Approximate values from a learned model for possibly hypothetical materials:

At the ML-r²SCAN level, the (0 1 0) face of Hg2BeTe3 (Cc, #9) shows a valence band maximum below the vacuum level of 5.3 eV.
At the ML-r²SCAN+rVV10 with HSE06 band edges level, an oxygen atom occupying an arsenic lattice site in Se3Al2As4 (C2/c, #15) (remark: further charges may be stable) shows a (-1/0) defect level above the top of the valence band of 0.5 eV.
According to ML-r²SCAN with HSE06 band edges, V on Y's site in YVO4 (Pbcn) (remark: further charges may be stable) has a (-1/0) defect level above the top of the valence band of 3.5 eV.
According to ML-DD-RSH-CAM, a hydrogen interstitial defect in alpha-PbO2-type magnesium fluoride (remark: further charges may be stable) has a (0/+1) defect level above the top of the valence band of 8.9 eV.
At the ML-r²SCAN+U level, Ba3SrNiO6 (R-3c, #167) shows a static dielectric constant ε0 of 16.
According to ML-r²SCAN, Mg2HF3 (Amm2) has an electron band mass of 0.7 m₀.
According to ML-r²SCAN, ScCoSbTe (P3m1) has a predicted energy band gap of 0.0 eV.
At the ML-r²SCAN level, YHf4Mn3Ni8Sn16 (Amm2, #38) shows a plasma energy ħω_p of 2.3 eV.
According to ML-r²SCAN, AcYInAl (P4mm, #99) has a predicted energy band gap of 0.0 eV.
According to ML-HSE06 + spin-orbit coupling, the junction between In0.125Ga0.875As0.5625P0.4375 and Cd0.3125Mg0.6875S0.9375Se0.0625 on a (110) In0.9375Al0.0625P substrate (remark: this method failed a lab check) has a VBO (In0.125Ga0.875As0.5625P0.4375 − Cd0.3125Mg0.6875S0.9375Se0.0625) of 1.9 eV.
At the ML-r²SCAN+rVV10 with HSE06 band edges level, a Fd-3m Si(110)/P-1 Mg2V2O7(001) heterostructure shows a VBO (Si − Mg2V2O7) of 3.3 eV.
At the ML-r²SCAN level, the (001) surface of ZnGeP2 (P41212) shows a valence band maximum below the vacuum level of 5.4 eV.
At the ML-r²SCAN+rVV10 with HSE06 band edges level, Fm-3m KF(100) on Pm-3m Na3OCl(100) shows a VBO (KF − Na3OCl) of -3.8 eV.
According to ML-r²SCAN+rVV10 with HSE06 band edges, I4/mcm Ta5Si3(101) on top of P6_3mc GaN(10-10) (remark: this method failed a lab check) has an n-type SBH of 0.9 eV.
According to ML-r²SCAN+rVV10, amorphous Hf77Zr18Al5 oxide (remark: a learned potential made the glass) has a ρ of 8.6 g/cm3.
At the ML-r²SCAN+rVV10 level, Co2Si-type Ni2Si(210) covered by Pt(111) (remark: this method failed a lab check) shows a work of separation of 4.2 J m-2.
At the ML-r²SCAN level, a neutral Hf vacancy in Hf6CuMg2 (P-62m) (Hf-rich) shows a formation energy of 2.4 eV.
At the ML-r²SCAN+rVV10 level, Fm-3m PbS(100) deposited on I-42d CuGaSe2(101) (remark: this method failed a lab check) shows a work of separation of 0.4 J m-2.
At the ML-r²SCAN level, Y2Ta10S3 (P6_3/mmc, #194) shows an incompressibility of 156 GPa.
According to ML-r²SCAN+rVV10, the (11-20) face of Sc3CuO (R-3c, #167) has a work function φ of 2.8 eV.
According to ML-HSE, CsK3Tm4Si4Se16 (P-1, #2) has a formation energy from the elements of -1.4 eV atom⁻¹.
According to ML-r²SCAN+rVV10, the (1 0 0) face of Dy7Ag7Sb2Te17 (Pcca, #54) (remark: 4f levels left out) has a valence band maximum below the vacuum level of 5.0 eV.
At the ML-r²SCAN+rVV10 with HSE06 band edges level, Pm-3m BaNbO3(110) on top of Pnma YCrO3(100) (remark: this method failed a lab check) shows an n-type SBH of 1.6 eV.
According to ML-r²SCAN+rVV10, amorphous SiTaBOxNy (Si:Ta:B = 53:35:12, O:N = 73:27) (remark: a learned potential made the glass) has a ρ of 4.8 g/cm3.